Surrogate-model predictions

[estimated r²SCAN+rVV10] film of hexagonal Tb(10-10) on hexagonal HfB2(11-20): interfacial work of separation = 4.11 J m⁻²
[estimated r²SCAN+rVV10] Re(0001) on SiO2(0001) (quartz structure) (remark: this method failed a lab check: a work of adhesion's change between two substrates): interfacial work of separation = 0.35 J m⁻²
[estimated r²SCAN+rVV10] film of rhombohedral BaGeF6(10-10) on SiO2(100) (I-42d): interfacial work of separation = 1.41 J m⁻²
[estimated r²SCAN+rVV10] film of rhombohedral SrCN2(01-12) on orthorhombic ScAlN2(110) [wurtzite (10-10)]: interfacial work of separation = 1.24 J m⁻²
[estimated r²SCAN+rVV10] film of cubic LaAlO3(110) on monoclinic LaTaO4(100): interfacial work of separation = 1.61 J m⁻²
[estimated r²SCAN+rVV10] Pnnm CaCl2(110) on P63mc BeO(10-10): interfacial work of separation = 0.62 J m⁻²
[estimated r²SCAN+rVV10] film of cubic SrHg(110) on rhombohedral Ti5Al2C3(0001): interfacial work of separation = 2.14 J m⁻²
[estimated r²SCAN+rVV10] film of rock-salt GdSb(100) on rhombohedral Ti5Al2C3(0001): interfacial work of separation = 2.88 J m⁻²
[estimated r²SCAN+rVV10] film of cubic BN(110) on antifluorite Na2Te(110): interfacial work of separation = 0.58 J m⁻²
[estimated r²SCAN+rVV10] film of fcc Pb(100) on orthorhombic Bi2GeO5(100) (remark: this method failed a lab check: work of separation): interfacial work of separation = 0.46 J m⁻²
[estimated r²SCAN+rVV10] Cmcm YSi(010) on Fm-3m Au(111): interfacial work of separation = 2.53 J m⁻²
[estimated r²SCAN+rVV10] R-3m Bi(0001) on P63mc CdSe(0001)A (remark: this method failed a lab check: work of separation): interfacial work of separation = 0.37 J m⁻²
[estimated r²SCAN+rVV10] Cmce Ga(100) on Pna21 ZnCl2(100) (remark: this method failed a lab check: work of separation): interfacial work of separation = 0.62 J m⁻²
[estimated r²SCAN+rVV10] film of orthorhombic FeB(001) on cubic GaN(100) (remark: this method failed a lab check: work of separation): interfacial work of separation = 3.84 J m⁻²
[estimated r²SCAN+rVV10] film of cubic AuZn(111) on cubic Ba3SnO(111): interfacial work of separation = 2.16 J m⁻²
[estimated r²SCAN+rVV10] film of tetragonal PrOI(001) on cubic BeSe(100): interfacial work of separation = 0.2 J m⁻²
[estimated r²SCAN+rVV10] film of L21 Co2MnSn(110) on tetragonal ZrS(001): interfacial work of separation = 1.57 J m⁻²
[estimated r²SCAN+rVV10] film of hexagonal Pt2Ge(10-10) on cubic Li2Se(110) (remark: this method failed a lab check: work of separation): interfacial work of separation = 1.09 J m⁻²
[estimated r²SCAN+rVV10] Pm-3m VRh3(111) on Fm-3m Ir(100): interfacial work of separation = 5.59 J m⁻²
[estimated r²SCAN+rVV10] film of orthorhombic CrB(010) on tetragonal NbAs(103): interfacial work of separation = 3.67 J m⁻²
[estimated r²SCAN+rVV10] Pm-3m NiAl(110) on Fm-3m InTe(100): interfacial work of separation = 1.08 J m⁻²
[estimated r²SCAN+rVV10] I4/mmm TaNi2(001) on P3m1 CuScS2(11-20) (remark: this method failed a lab check: work of separation): interfacial work of separation = 2.18 J m⁻²
[estimated r²SCAN+rVV10] film of rhombohedral Ga2O3(0001) on zinc-blende ZnTe(111)A: interfacial work of separation = 0.61 J m⁻²
[estimated r²SCAN+rVV10] film of hexagonal V2AlC(0001) on NaCl-type HoN(100) (remark: this method failed a lab check: work of separation): interfacial work of separation = 3.15 J m⁻²